{"formula": "Fm-3m VH2(111)/R-3c LaAlO3(01-12) interface", "xc": "ML-r²SCAN+rVV10", "remark": "this method failed a lab check", "interface separation energy [J/m2]": 1.0}
{"formula": "I41/amd YSi2(001) on Pbcn CaNb2O6(010)", "xc": "ML-r²SCAN+rVV10", "remark": "this method failed a lab check", "interface separation energy [J/m2]": 0.9}